Machine-learning estimates, not calculations

ML-estimated r2SCAN+rVV10 run on Ta2Ni(110) (I4/mcm)/Er(10-11) (P63/mmc) interface finished: ideal work of separation = 3.8 J/m²
ML-estimated r2SCAN+rVV10 run on LaNi2(110) (Fd-3m)/Ca2Ta2O7(110) (Fd-3m) interface (remark: this method failed a lab check: work of separation) finished: ideal work of separation = 1.4 J/m²
ML-estimated r2SCAN+rVV10 run on ScF3(110) (Pm-3m)/InGaAs2(100) (P-4m2) [zincblende (110)] interface finished: ideal work of separation = 0.7 J/m²
ML-estimated r2SCAN+rVV10 run on Pt(100) (Fm-3m)/ScSb(100) (Fm-3m) interface finished: ideal work of separation = 3.3 J/m²